According to ML-r2SCAN+rVV10, As2 Ba1 Ca1 Cd2 F2 in Cm (300 K) has a lattice thermal conductivity without isotope scattering of 1.7 W/m-K.
At the ML-r2SCAN+rVV10 level, a gallium(010)/zinc oxide (10−10) (wurtzite type) stack (remark: this method failed a lab check) shows an ideal work of separation of 1.4 J/m2.
According to ML-r2SCAN+rVV10, the B2 TiRe(100)/fluorite-type praseodymium dihydride (111) interface (remark: this method failed a lab check) has an ideal work of separation of 3.1 J/m2.
According to ML-HSE06 hybrid DFT, Sr7CaAl16O32 in P63 has an estimated Eg of 5.6 eV.
According to ML-r2SCAN meta-GGA, Ge1 Hf1 Zn1 in Cmmm has a shear modulus G of 65 GPa.
At the ML-HSE06, on the structure from r2SCAN level, LiAlTe2 in Pna21 shows a HSE06 electronic dielectric constant of 5.4.
At the ML-HSE06+SOC level, a tin/Hg0.25Zn0.4375Cd0.3125S heterostructure on a (110) Si0.125Ge0.875 substrate (remark: this method failed a lab check) shows a valence band lineup (Sn measured from Hg0.25Zn0.4375Cd0.3125S) of 1.9 eV.
At the ML-r2SCAN+rVV10 level, P63/mmc LiNbO2(0001) on I-42d CuInSe2(110) (remark: this method failed a lab check) shows an ideal work of separation of 0.7 J/m2.
According to ML-r2SCAN and r2SCAN+rVV10, Rb1 Se2 Sm1 in R-3m has a static k value of 12.
At the ML-r2SCAN meta-GGA level, a dilute Cu solute in Ag in P63/mmc shows an enthalpy of solution from the pure element of 0.4 eV.
At the ML-r2SCAN meta-GGA level, Ca3 P12 Sc1 Zr8 in P-3m1 shows a bulk resistivity at room temperature of 32 uOhm cm.
At the ML-r2SCAN meta-GGA level, tungsten containing dissolved antimony at 600 kelvin shows a GB segregation free energy of -1.8 eV.
At the ML-r2SCAN meta-GGA level, Ni2 Os10 Sc5 Zr3(310) in Pm-3n shows a WF of 3.8 eV.
According to ML-r2SCAN+D3, amorphous As23Sb12Se65 (remark: a learned potential made the glass) has an estimated gap without tail states of 1.5 eV.
At the ML-r2SCAN meta-GGA level, LaPdPtMn2 in P4/nmm shows an enthalpy of formation of -0.7 eV atom⁻¹.
According to ML-r2SCAN meta-GGA, Ca4 Ge1 O5 in Cmce has an estimated Eg of 2.2 eV.
At the ML-HSE06 hybrid DFT level, Mg on Y's site in BaYO(BO3) in P3121 (remark: further charges may be stable) shows an acceptor level (0/-) above Ev of 0.9 eV.
At the ML-r2SCAN meta-GGA level, amorphous Al58Y16La14Si12 oxide (remark: a learned potential made the glass) shows a formation energy of -3.3 eV atom⁻¹.
At the ML-r2SCAN meta-GGA level, Al8 Cu1 Pd2 in I4cm shows a bulk modulus B0 of 115 GPa.
According to ML-r2SCAN+rVV10, a bilayer of TiSiTe (remark: this method failed a lab check) has a W_sep of 0.46 J/m2.
According to ML-r2SCAN with HSE06's shift, amorphous Al89Ge11 oxynitride with 55% N (remark: a learned potential made the glass; this method failed a lab check) has an estimated optical band gap Eg from the Tauc plot of 4.0 eV.
According to ML-r2SCAN+rVV10, monolayer ZrS3 on TiTe2 has a rigid work of separation of 0.3 J/m2.
At the ML-r2SCAN meta-GGA level, N16 Sc1 Zr11 in Cm shows an estimated Eg of 0.0 eV.
At the ML-r2SCAN meta-GGA level, ThAu2Al2 in I4/mmm shows an ωp of 5.1 eV.
According to ML-r2SCAN+rVV10 with HSE06 band edges, a film of rock-salt lithium fluoride (100) on orthorhombic antimony trisulfide (100) has a valence band lineup (LiF measured from Sb2S3) of -3.9 eV.
According to ML-r2SCAN meta-GGA, Al3 B1 O6 in P-1 has an orientation-averaged linear expansion coefficient α(300 K) of 5 ppm/K.
According to ML-r2SCAN+rVV10, the tantalum nitride (110)/single-layer tungsten diselenide contact has a rigid work of separation of 1.2 J/m2.
At the ML-r2SCAN meta-GGA level, Cr4 S13 Sb1 V4 in R-3m shows an estimated Eg of 0.0 eV.
At the ML-r2SCAN+U level, Co1 Fe4 Li1 O8 in F-43m shows an electron band mass of 1.9 m0.
At the ML-HSE06 hybrid DFT level, Br4 In1 K1 in Pnna shows an ε∞ of 3.0.
According to ML-HSE06 hybrid DFT, C19Ni18ClNO in P-1 has an estimated Eg of 0.0 eV.
At the ML-r2SCAN with HSE06 band edges level, a C-on-O substitution in Ca1 O8 V2 Zr1 in I-4m2 (remark: further charges may be stable) shows an acceptor level (0/-) above Ev of 3.0 eV.